Machine-learning estimates, not calculations

Q: What does ML-predicted r²SCAN+rVV10 give for Al(111) grown on UO3(110) (remark: this method failed a lab check: work of separation)?
A: The work of separation is 1.73 J/m².

Task: estimate the ML-predicted r²SCAN+rVV10 result for NiAs(10-11) grown on TiSi2(010) (Cmcm).
Answer: work of separation 3.38 J/m²

Task: estimate the ML-predicted r²SCAN+rVV10 result for Ni3Ge(111) grown on Na3As(0001) (remark: this method failed a lab check: work of separation).
Answer: work of separation 0.9 J/m²

Task: estimate the ML-predicted r²SCAN+rVV10 result for Hf2Ge(211) grown on Ti2AlN(0001).
Answer: work of separation 4.12 J/m²